Task: estimate the ML-r2SCAN+rVV10 result for Dy2PoS2 [#71].
Answer: mean electron effective mass 0.47 electron masses

Q: What does ML-HSE06 give for ScBi7Ti6O24 [#164]?
A: The predicted band gap is 3.67 eV.

Q: What does ML-r2SCAN+rVV10 give for the (100) surface of Hg2Ba2CaSe5 [I-4m2] (from the bulk band edges)?
A: The ionization potential is 4.91 eV.

Task: estimate the ML-r2SCAN result for the (131) surface of TiSb5C6 [C2/m].
Answer: adsorption energy of H by r2SCAN -0.57 eV

Task: estimate the ML-r2SCAN+rVV10 result for TaSbO4 [#52].
Answer: mean electron effective mass 1.47 electron masses

Task: estimate the ML-r2SCAN+rVV10 result for Sc3In3PbS10 [#160].
Answer: mean lattice thermal conductivity with one isotope of each element at 300 K by the Boltzmann equation in r2SCAN 2.08 W/(m K)

Q: What does ML-HSE06 give for Ba6TeS4 [#63]?
A: The predicted band gap is 0.00 eV.

Q: What does ML-HSE06 give for Zr_Si in BaSi2O2N2 [#60] (remark: further charges may be stable)?
A: The transition level above valence band (0/-1) is 4.75 eV.

Q: What does ML-r2SCAN+rVV10 give for gold (111) bonded to MnP-structured nickel germanide (011) (remark: this method failed a lab check)?
A: The work of separation is 2.03 J/m².

Q: What does ML-r2SCAN+rVV10 give for the La6YAlO2(013) surface [#44]?
A: The work function is 2.91 eV.

Q: What does ML-r2SCAN give for Ca2Pd6As [#12]?
A: The formation energy is -0.65 eV per atom.

Task: estimate the ML-HSE06 result for VGa2SiB2O9 [#148].
Answer: predicted band gap 3.63 eV

Q: What does ML-HSE06 with spin–orbit coupling give for Al0.625Ga0.375N/In0.1875Ga0.8125N on CdO(0001) (remark: this method failed a lab check)?
A: The electron barrier from the first layer into the second is -0.90 eV.

Q: What does ML-r2SCAN give for Co7NiAu16 [#166]?
A: The resistivity at 300 K is 10.0 μΩ cm.

Task: estimate the ML-r2SCAN result for ScAl2Ga2Ag3Au12 [#139].
Answer: plasma frequency 5.32 eV

Q: What does ML-r2SCAN give for a-Co77Al10Si13 (at.%) (remark: a learned potential made the glass; the modulus is about 15% above a fully relaxed glass's)?
A: The Young's modulus is 163 GPa.

Q: What does ML-r2SCAN+rVV10 with HSE06 band edges give for aluminum (111) bonded to calcite-structured magnesium carbonate (10−14)?
A: The electron barrier is 2.08 eV.

Task: estimate the ML-r2SCAN result for Ta4ReTe4 [I4/m].
Answer: shear modulus 35.4 GPa

Q: What does ML-r2SCAN+rVV10 with HSE06 band edges give for substitutional vanadium on the Mg site in ordered Mg0.5Hg0.5Te [#122] (in the growth that favours it most) (remark: further charges may be stable)?
A: The formation energy with Fermi level in mid gap is 0.86 eV.

Q: What does ML-r2SCAN+rVV10 give for Ra2HfSe4 [#11]?
A: The mean electron effective mass is 0.82 electron masses.

Task: estimate the ML-r2SCAN+rVV10 with HSE06 band edges result for P63/mmc Ta4AlC3(0001) on Pmn21 Cu2ZnSiS4(010) (remark: this method failed a lab check).
Answer: electron barrier 1.33 eV

Task: estimate the ML-PBEsol result for Sc6TiNb4InN4 [P-1].
Answer: bulk modulus 140 GPa

Q: What does ML-r2SCAN give for the Ca2Y2O5(100) surface [#12]?
A: The ionization potential is 4.59 eV.

Q: What does ML-r2SCAN+rVV10 give for melt-quenched amorphous HfO2–Nb2O5–BaO (69.1 mol% HfO2, 23.5 mol% Nb2O5, 7.4 mol% BaO) (remark: a learned potential made the glass)?
A: The formation energy is -3.37 eV/atom.